Neural-network predictions for possibly hypothetical materials

When Zn on top of diamond(110) is calculated with ML-r²SCAN, the interface energy is 3.8 J/m².
When TiN on top of Ga₂AsSb(001) is calculated with ML-r²SCAN, the interface energy is 1.7 J/m².
When YGa₆ on top of GaN(0001̄) is calculated with ML-r²SCAN, the interface energy is 1.0 J/m².
We ran ML-r²SCAN on YGa on top of F-terminated diamond(111) and found that its interface energy is -5.2 J/m².
When TiNi₂Ga on top of Si(100) is calculated with ML-r²SCAN, the interface energy is 0.4 J/m².
When TiN on top of InAlP₂(001) is calculated with ML-r²SCAN, the interface energy is 1.5 J/m².
We ran ML-r²SCAN on TaMoN on top of β-Ga₂O₃(2̄01) and found that its interface energy is -2.0 J/m².
We ran ML-r²SCAN on GdB₂ on top of SiGe(110) and found that its interface energy is 0.6 J/m².
When TaPt₃ on top of CdSe(101̄0) is calculated with ML-r²SCAN, the interface energy is 1.2 J/m².
When HfRh₃ on top of InAs(100) is calculated with ML-r²SCAN, the interface energy is 0.5 J/m².
When HfMo₂ on top of c-BN(110) is calculated with ML-r²SCAN, the interface energy is 3.2 J/m².
When ScPd₂Ga on top of CdSe(0001) is calculated with ML-r²SCAN, the interface energy is -0.4 J/m².
When Nb on top of InAlP₂(110) is calculated with ML-r²SCAN, the interface energy is -0.3 J/m².
We ran ML-r²SCAN on Nb₆C₅ on top of Si(100), with segregated Te and found that its interface energy is 1.3 J/m².
When Cd on top of AlP(110) is calculated with ML-r²SCAN, the interface energy is 0.9 J/m².
When YGa₂ on top of Si(111) is calculated with ML-r²SCAN, the interface energy is 0.5 J/m².
We ran ML-r²SCAN on Ti3Cu4 on AlGaAs2(110) and found that its interface energy is 0.1 J/m².
We ran ML-r²SCAN on NbSi2 on InAs(001) and found that its interface energy is 1.5 J/m².
When NbC on top of ZnS(110) is calculated with ML-r²SCAN, the interface energy is 0.5 J/m².
When C49-TiSi2 on β-Ga2O3(100) is calculated with ML-r²SCAN, the interface energy is -1.6 J/m².
When ZrSi on top of AlSb(001) is calculated with ML-r²SCAN, the interface energy is 1.1 J/m².
When Nb₃Os on top of BeTe(110) is calculated with ML-r²SCAN, the interface energy is 1.1 J/m².
We ran ML-r²SCAN on YZn₁₂ on top of InAlP₂(110) and found that its interface energy is 0.6 J/m².
We ran ML-r²SCAN on La₂Ni₃ on top of CdS(101̄0) and found that its interface energy is -2.4 J/m².
When LaGe on top of ZnO(101̄0) is calculated with ML-r²SCAN, the interface energy is -2.8 J/m².
We ran ML-r²SCAN on Zn on top of diamond(100) and found that its interface energy is 4.0 J/m².
When YPb2 on β-Ga2O3(100) is calculated with ML-r²SCAN, the interface energy is -3.0 J/m².
We ran ML-r²SCAN on V₃Ge on top of Cd₂SeTe(001) and found that its interface energy is 0.9 J/m².
When Ir on top of InGaP₂(001) is calculated with ML-r²SCAN, the interface energy is 0.5 J/m².
When ZrRu2 on Si(111), with segregated Zr is calculated with ML-r²SCAN, the interface energy is -0.6 J/m².
We ran ML-r²SCAN on Pd2Ge on Cd2SeTe(110) and found that its interface energy is 0.9 J/m².
When Mo₃P on top of SiGe(100) is calculated with ML-r²SCAN, the interface energy is 1.1 J/m².